Output of a DFT surrogate for materials that may not exist (not first-principles results):

Within ML-r2SCAN+rVV10 and r2SCAN, Ga4As3P [Pmm2] is found to have a largest electromechanical coupling k_t² of 0.29 %.

ordered Cs0.5Na0.5MnTc2O8 [P1, triclinic] was studied in ML-r²SCAN, where its min(E_non-FM) − EFM equals -15 meV per magnetic atom.